Surrogate-model predictions

At the ML-estimated r²SCAN+rVV10 level, the interface between Cu (111) and YPO4 (100) (remark: this method failed a lab check: a work of adhesion's change between two substrates) shows a work of separation of 0.76 J/m².
At the ML-estimated r²SCAN+rVV10 level, Fm-3m Ni(111) on I4/mcm TiSb2(101) shows a work of separation of 3.04 J/m².
At the ML-estimated r²SCAN+rVV10 level, CdS (11-20) (P63mc) covered by TiSi (210) (Pnma) (remark: this method failed a lab check: work of separation) shows a work of separation of 1.1 J/m².
According to ML-estimated r²SCAN+rVV10, the interface between V (110) and PdSi (111) (remark: this method has passed no lab check, and failed one on pairs that react) has a work of separation of 4.11 J/m².